Machine-learning estimates, not calculations

ML-HSE06 predicts that Hf on Al's site next to Si on Al's site in zinc-blende AlAs (space group F-43m) (remark: shallow levels aren't counted) has a +2/+1 thermodynamic level below the CBM of 0.49 eV.
estimated HSE06 gives a nearest-neighbor pair of an extra, interstitial beryllium atom and arsenic substituting for oxygen in zircon-type HfSiO4 (remark: shallow levels aren't counted) a transition level below conduction band (-1/-3) of 0.16 eV.
ML-predicted HSE06 predicts that As in place of one Ti atom paired with F on the O site in anatase TiO2 (space group I41/amd) (remark: shallow levels aren't counted) has a +2/0 level below the conduction band minimum of 0.47 eV.
surrogate HSE06 predicts that a lithium atom at an interstitial site beside oxygen in place of one carbon atom in C (space group Fd-3m) (remark: shallow levels aren't counted) has a +1/0 thermodynamic level below the CBM of 3.17 eV.
ML-predicted HSE06 predicts that a single Ca atom replacing Si paired with a vacancy on the N sublattice at nearest-neighbour distance in Si2N2O (space group Cmc21) (remark: shallow levels aren't counted) has a 0/-1 thermodynamic level below the CBM of 4.93 eV.
estimated HSE06 gives Al on Cd's site next to O on Te's site in zinc-blende CdTe (space group F-43m) (remark: shallow levels aren't counted) a ε(+1/-1) measured down from the conduction band edge of 0 eV.
ML-HSE06 predicts that interstitial Co in the first coordination shell of a single S atom replacing N in wurtzite AlN (remark: shallow levels aren't counted) has a charge transition level (+3/+2) below the conduction band minimum of 4.69 eV.
ML-HSE06 predicts that carbon at an oxygen site paired with zirconium substituting for germanium in rutile GeO2 (remark: shallow levels aren't counted) has a -1/-2 transition level relative to the CBM (downward) of 0.73 eV.
ML-predicted HSE06 gives a H atom at an interstitial site beside Y replacing a Zn atom in zinc-blende ZnTe (remark: shallow levels aren't counted) a charge transition level (+2/0) below the conduction band minimum of 1.51 eV.
estimated HSE06 gives a N interstitial beside Ag in place of one Zr atom in Hf0.5Zr0.5O2 in hafnia's polar orthorhombic form, with Hf and Zr in alternate (001) planes (remark: shallow levels aren't counted) a E_C − ε(+2/0) of 4.19 eV.
ML-predicted HSE06 predicts that the Ba_Al-Mg_Al pair in rhombohedral LaAlO3 (remark: shallow levels aren't counted) has a CBM-referenced depth of ε(-1/-2) of 3.84 eV.
ML-HSE06 gives interstitial Cr next to interstitial Fe in diamond cubic Si (remark: shallow levels aren't counted) a +2/+1 transition level relative to the CBM (downward) of 0.71 eV.
ML-HSE06 predicts that Sc on Ga's site next to interstitial Mn in monoclinic Ga2O3 (remark: shallow levels aren't counted) has a charge transition level (+3/+2) below the conduction band minimum of 2.86 eV.
ML-predicted HSE06 predicts that the first-neighbour pair formed by the W-on-In substitution and the Na-on-In substitution in crystalline InGaZnO4, with Ga and Zn ordered in rows (remark: shallow levels aren't counted) has a transition level below conduction band (+1/0) of 0.25 eV.
ML-predicted HSE06 predicts that the nearest-neighbour configuration of the Y monovacancy and Ti occupying one Y site in C-type Y2O3 (remark: shallow levels aren't counted) has a ε(-2/-3) measured down from the conduction band edge of 1.05 eV.
surrogate HSE06 gives Pt on C's site next to interstitial Cr in 4H-SiC (remark: shallow levels aren't counted) a transition level below conduction band (+3/+2) of 2.98 eV.